Approximate values: calculated results with some random noise added.

The pairing energy (N<sub>O</sub><sup>-1</sup> + H<sub>i</sub><sup>+1</sup> ⇌ (N<sub>O</sub>-H<sub>i</sub>)<sup>0</sup>, positive = bound) for a N substitutional on O paired with interstitial H (N<sub>O</sub>–H<sub>i</sub>) in rhombohedral perovskite LaAlO<sub>3</sub>, according to approximate HSE06 hybrid DFT, is about 1.8 eV.
The approximate HSE06 hybrid DFT data give the E<sub>m</sub> (3D) for interstitial As (As<sub>i</sub>) diffusion in 3C-SiC (charge state +1, unpaired electrons: 2) (remark: If the spin changes on the way, to 0 unpaired electrons, the barrier in r2SCAN could be as low as 3.18 eV; If the spin changes on the way, to 0 unpaired electrons, the barrier in HSE06 could be as low as 3.10 eV) as about 3.41 eV.
The barrier height for electrons going from WTeS to Mo<sub>0.75</sub>W<sub>0.25</sub>S<sub>2</sub> that approximate r2SCAN+rVV10 with HSE06 band edges assigns to Mo0.75W0.25S2 on WTeS is about 0.08 eV.
Question: For C2/m Al2O3(100) on F-43m BAs(110), what is the barrier height for holes going from Al<sub>2</sub>O<sub>3</sub> to BAs in approximate r2SCAN+rVV10 with HSE06 band edges? Answer: -2.6 eV.
When GaSb/In0.1875Al0.8125As0.5Sb0.5 on GaSb(001) is treated with approximate HSE06 + SOC, the barrier height for electrons going from GaSb to In<sub>0.1875</sub>Al<sub>0.8125</sub>As<sub>0.5</sub>Sb<sub>0.5</sub> is about 0.24 eV.
For a F substitutional on O paired with a vacant O site (F<sub>O</sub>–Va<sub>O</sub>) in cubic Y<sub>2</sub>O<sub>3</sub> (Ia-3), the E(+2/+1) - E<sub>VBM</sub> expected from approximate PBE0 is 4.01 eV.
System: a (10-13) grain boundary in Ru with C in hole 1 and O for its tight atom; functional: approximate r2SCAN meta-GGA; segregation energy per defect: about -0.6 eV.
This section concerns an orthorhombic SiSe<sub>2</sub> (010)/hexagonal InN (11-20) stack, whose barrier height for electrons going from InN to SiSe<sub>2</sub> in approximate r2SCAN+rVV10 with HSE06 band edges is about 1.1 eV.
Our approximate r2SCAN+rVV10 estimate of the work per unit area to separate the interface into two free surfaces for tetragonal WO<sub>3</sub> (001) with a tetragonal Cu<sub>2</sub>CdSnS<sub>4</sub> (001) overlayer is about 0.27 J/m^2.
In this work, the upper-bound migration barrier for 3D percolation for interstitial Ti (Ti<sub>i</sub>) diffusion in zircon-type ZrSiO<sub>4</sub> (charge state +2, unpaired electrons: 2) at the approximate r2SCAN meta-GGA level is about 3.32 eV.
We consider the IrO<sub>2</sub> (110)–single-layer BiOCl interface (remark: the sheet didn't stay whole; this method failed a lab check: a barrier's change between two contacts, against spectra), for which the approximate r2SCAN+rVV10 with HSE06 band edges Schottky barrier height for electrons is about 0.05 eV.
